Estimated by a model fitted to DFT

Within surrogate r2SCAN+rVV10, Pd$_{4}$Se(001)/HoHg(110) is found to have a work per unit area to separate the interface into two free surfaces of 3.54 J/m^2. Within surrogate r2SCAN+rVV10, PrCd(110)/RbErS$_{2}$(0001) (remark: this method failed a lab check: work of separation) is found to have a work per unit area to separate the interface into two free surfaces of 0.24 J/m^2. Within surrogate r2SCAN+rVV10, NbRu(110)/V(110) is found to have a work per unit area to separate the interface into two free surfaces of 5.53 J/m^2. Within surrogate r2SCAN+rVV10, WN(10-10)/Y$_{2}$BiO$_{2}$(101) is found to have a work per unit area to separate the interface into two free surfaces of 1.31 J/m^2. Within surrogate r2SCAN+rVV10, MgIn$_{2}$S$_{4}$(100)/cubic ZnS(100) is found to have a work per unit area to separate the interface into two free surfaces of 1.77 J/m^2. cubic ZnS(110)/BaCO$_{3}$(001) was studied in surrogate r2SCAN+rVV10, where its work per unit area to separate the interface into two free surfaces equals 0.35 J/m^2. Cr$_{2}$O$_{3}$(0001)/GeSb$_{2}$Te$_{4}$(0001) was studied in surrogate r2SCAN+rVV10, where its work per unit area to separate the interface into two free surfaces equals 0.53 J/m^2. TiRu(110)/LuIr$_{2}$(110) was studied in surrogate r2SCAN+rVV10, where its work per unit area to separate the interface into two free surfaces equals 4.88 J/m^2.